Q: What does ML-r2SCAN give for BaNiGe₃ (I4mm)?
A: The modulus of rigidity (G) is 45.8 GPa.

Task: estimate the ML model of the study of adsorption in HSE06 (starting from r2SCAN's structures) result for the (3-2-12) surface of NiPO3 (R-3).
Answer: H adsorption energy (HSE06) 0.04 eV

Task: estimate the ML-r2SCAN+rVV10 with HSE06 band edges result for the SrBr₂ (001)/GaP (100) heterojunction.
Answer: VBO (film − the substrate) -2.21 eV

Task: estimate the ML-r2SCAN result for amorphous Fe66Si22La12 oxide (remark: a learned potential made the glass).
Answer: total dielectric constant (electronic + ionic) 13.1

Q: What does ML-r2SCAN+rVV10 give for Ba₂ScMg₂Bi₄ (C2/m)?
A: The heat of formation is -0.84 eV per atom.

Q: What does ML-r2SCAN+U+rVV10 give for MoN₂F₄ (C2/m)?
A: The incompressibility is 18.9 GPa.

Q: What does ML-r2SCAN give for PdAu6Cu5 (Cmmm)?
A: The heat of formation is -0.05 eV per atom.

Q: What does ML-r2SCAN give for the Ni₃Si₂ (1 0 5) surface (I4/mmm)?
A: The WF is 4.95 eV.

Task: estimate the ML-G0W0 with spin-orbit coupling result for SrRuO₄ (P2₁/c).
Answer: estimated band gap 2.79 eV

Task: estimate the ML-r2SCAN+rVV10 result for the Hg–Zn exchange defect in ZnHg₂CdTe₄ (I4̄2m) (charge: 0).
Answer: energy cost of swapping two nearby atoms -0.01 eV

Q: What does ML-r2SCAN+rVV10 with HSE06 band edges give for PdS₂ monolayer/Re (101̄0) (remark: this method failed a lab check)?
A: The Schottky barrier to the conduction band is 1.22 eV.

Q: What does ML-r2SCAN+rVV10 give for monolayer BiOCl on AuIn2(111)?
A: The unrelaxed separation energy per unit area is 0.27 J/m2.

Q: What does ML-r2SCAN with HSE06 band edges give for a Si_N center in SrAlON (Pmc2₁) (remark: further charges may be stable)?
A: The acceptor ionization energy (0/−) is 2.21 eV.

Task: estimate the ML-r2SCAN result for the interface between crystalline OsHf and amorphous Al₂O₃, interfacial oxygen 2 nm⁻² (remark: a learned potential made the glass).
Answer: unrelaxed interfacial separation energy per unit area 3.71 J/m2

Q: What does ML-r2SCAN give for Ta₁₅FeCoMo₁₀ (P6₃/mmc)?
A: The ħω_p is 2.97 eV.

Task: estimate the ML-r2SCAN+rVV10 result for AlV₃Ga₂Sn₂Bi₂ (P3m1).
Answer: heat of formation -0.05 eV per atom

Task: estimate the ML-HSE06 result for the (10-1) surface of GeSi11C12 (Pm) (from the bulk band edges).
Answer: valence band maximum below the vacuum level 6.13 eV

Q: What does ML-HSE06 + SOC give for the junction between InAsP (P content 50%) and InAsP (P content 75%) grown on InP(001) (remark: this method failed a lab check)?
A: The VBO (first layer − the second layer) is 0.15 eV.

Task: estimate the ML-r2SCAN result for a-Ni-Ta-B (33 at.% Ta and 6 at.% B, balance Ni) (remark: a learned potential made the glass).
Answer: mass density 12.61 g/cm³

Task: estimate the ML-HSE06 result for melt-quenched amorphous germanium magnesium oxide (Ge₀.₅₆Mg₀.₄₄O₁.₅₆) (remark: a learned potential made the glass).
Answer: estimated energy gap including band tails 4.55 eV

Q: What does ML-r2SCAN give for GdMn₄Al₈ (I4/mmm)?
A: The heat of formation is -0.36 eV per atom.

Task: estimate the ML-r2SCAN+rVV10 result for Ca2GeSe3 (Cm).
Answer: effective mass of electrons 0.30 m0

Q: What does ML-RPBE give for the (110) surface of Nd3Ag4Ga4 (Pm-3m)?
A: The E_ad of N using RPBE is -1.08 eV.

Task: estimate the ML-r2SCAN result for Hf3PdAl2 (Fd-3m).
Answer: ħω_p 1.66 eV